| Crystal | Space group | Functional | Bulk modulus (K) [GPa] |
|---|---|---|---|
| SrBi2FeO6 | R3 | ML-r2SCAN+U | 99 |
| AlInPt4Y2 | P-3m1 | ML-r²SCAN | 135 |
| Ga12Pt6Sr | R-3m | ML-r²SCAN | 113 |
| Dy6ScNi2Ge3 | Pnma | ML-r²SCAN | 73 |
| BSi64 | P-43m | ML-r²SCAN | 96 |
| Ta4Mg3Co | Pnma | ML-r²SCAN | 104 |
| Sc2ErLaO6 | Pmc21 | ML-r²SCAN | 173 |
| Cu11ZnAlNb14 | P-31m | ML-r²SCAN | 171 |
| MnAcBaO4 | I4mm | ML-r2SCAN+U | 124 |
| CrSr5O8 | C2/c | ML-r2SCAN+U | 90 |
| BaW(SnO4)2 | P-3 | ML-r2SCAN+U | 42 |
| Na2Al2GeO6 | C2/m | ML-r²SCAN | 111 |